Formula; Functional; Remark; Vth change [V]
amorphous SiO2/HfO2 with an oxide layer of 50% Cs and 50% Hg; ML-DFT (r2SCAN); "a learned potential made the glass; this method failed a lab check; the HfO2 is largely crystalline"; -1.664
amorphous SiO2/HfO2 stack with a layer of zirconium oxide at a cation areal density of 10.9×10¹⁴ cm⁻²; ML-DFT (r2SCAN); "a learned potential made the glass; this method failed a lab check; the HfO2 is largely crystalline"; -0.091
amorphous SiO2/HfO2 interface modified by an oxide layer of 50 at.% Ag and 50 at.% Yb on a cation basis; ML-DFT (r2SCAN); "a learned potential made the glass; this method failed a lab check; the HfO2 is largely crystalline"; -0.792
amorphous SiO2/HfO2 interface modified by an oxide layer of 75 at.% Cs and 25 at.% Ag on a cation basis; ML-DFT (r2SCAN); "a learned potential made the glass; this method failed a lab check; the HfO2 is largely crystalline"; -2.022